| Crystal | Symmetry | Case | Method | Remark | Result |
|---|---|---|---|---|---|
| Cd1 Cu2 S1 Se3 Sn1 | No. 8 | hydrogen in an interstitial position | an ML model of the study of a defect (r2SCAN+rVV10, against HSE06's band edges) | further charges may be stable | defect formation energy at mid-gap under the most favorable growth conditions 1.3 eV |
| tungsten ditelluride | No. 194 | selenium at the tellurium position, in the growth that favours it most | ML-r2SCAN+rVV10 with HSE06 band edges | further charges may be stable | formation energy for EF in the middle of the band gap 0.1 eV |